A fitted model's guesses for materials that may not exist.

When amorphous Te₀.₆₄Ge₀.₂₈Si₀.₀₈ is calculated with ML-r²SCAN+D3 (remark: a learned potential made the glass), the formation energy per atom is 0.1 eV/atom.
When amorphous aluminum silicon oxynitride (Al₀.₆₇Si₀.₃₃O₁.₄₉₆N₀.₁₁₃) is calculated with ML-r2SCAN meta-GGA (remark: a learned potential made the glass), the formation energy per atom is -2.9 eV/atom.
We ran ML-r²SCAN+D3 on amorphous Ge28Ga9Te51Se12 (remark: a learned potential made the glass) and found that its formation energy per atom is -0.1 eV/atom.
We ran ML-r2SCAN meta-GGA on amorphous silicon lanthanum aluminum oxynitride (Si₀.₇La₀.₁₅Al₀.₁₅O₁.₀₂₃N₀.₅₅₁) (remark: a learned potential made the glass) and found that its formation energy per atom is -2.4 eV/atom.
When amorphous Ta₀.₇₁La₀.₂₉O₂.₂₁ is calculated with ML-r2SCAN meta-GGA (remark: a learned potential made the glass), the formation energy per atom is -3.1 eV/atom.
When amorphous Al₀.₄₄Mg₀.₄Ta₀.₁₆O₁.₄₆ is calculated with ML-r2SCAN meta-GGA (remark: a learned potential made the glass), the formation energy per atom is -3.0 eV/atom.
When amorphous Se₀.₆₅As₀.₂₃Ga₀.₁₂ is calculated with ML-r²SCAN+D3 (remark: a learned potential made the glass), the formation energy per atom is -0.2 eV/atom.
We ran ML-r2SCAN meta-GGA on amorphous Ge60Sr40 oxynitride with 33% N (remark: a learned potential made the glass) and found that its formation energy per atom is -2.0 eV/atom.
We ran ML-r2SCAN meta-GGA on amorphous germanium magnesium aluminum oxynitride (Ge₀.₇₄Mg₀.₁₈Al₀.₀₈O₁.₁₆₆N₀.₄₁) (remark: a learned potential made the glass) and found that its formation energy per atom is -1.9 eV/atom.
We ran ML-r²SCAN+D3 on amorphous Te₀.₃₉Ga₀.₃₁Se₀.₂₁Si₀.₀₉ (remark: a learned potential made the glass) and found that its formation energy per atom is -0.3 eV/atom.
We ran ML-r2SCAN meta-GGA on amorphous Mg₀.₅₃Si₀.₃₅Sc₀.₁₂O₁.₄₁ (remark: a learned potential made the glass) and found that its formation energy per atom is -3.0 eV/atom.
We ran ML-r²SCAN+D3 on amorphous S₀.₄₇As₀.₃Se₀.₁₆B₀.₀₇ (remark: a learned potential made the glass) and found that its formation energy per atom is -0.1 eV/atom.
We ran ML-r²SCAN+D3 on amorphous Se₀.₆₅Ge₀.₁₉Sb₀.₁₆ (remark: a learned potential made the glass) and found that its formation energy per atom is -0.2 eV/atom.
We ran ML-r²SCAN+D3 on amorphous Te₀.₈₉Ge₀.₀₆Al₀.₀₅ (remark: a learned potential made the glass) and found that its formation energy per atom is 0.1 eV/atom.
When amorphous La55Si45 oxynitride with 30% N is calculated with ML-r2SCAN meta-GGA (remark: a learned potential made the glass), the formation energy per atom is -2.8 eV/atom.
We ran ML-r²SCAN+D3 on amorphous S₀.₇₈Se₀.₁₂Sb₀.₀₇Ge₀.₀₃ (remark: a learned potential made the glass) and found that its formation energy per atom is 0.0 eV/atom.